Estimated by a model fitted to DFT

formula  case  method  result
4H-SiC  interstitial Ti (Tiᵢ) diffusion, 1+ charge state  ML-predicted r2SCAN  migration barrier 2.79 eV
C-type Y₂O₃  Cl–Sr complex (ClO–SrY)  surrogate HSE06  pairing energy for (Cl_O–Sr_Y)⁺¹ from Cl_O⁺¹ + Sr_Y⁰ (energy released on pairing) 0.62 eV